# ML estimates for real and hypothetical materials

With ML-DFT (r2SCAN), we obtain for Ni$_9$Ti$_2$V [P4/mmm] a resistivity times mean free path of 23.6 ×10⁻¹⁶ Ω m².